Q: What does ML-r²SCAN+rVV10 give for a V_Ag⁰ center in Ag₄Sc₃YBa₄Se₁₂ (P2₁, monoclinic) (Ag-rich chemical potentials)?
A: The formation enthalpy is 0.59 eV.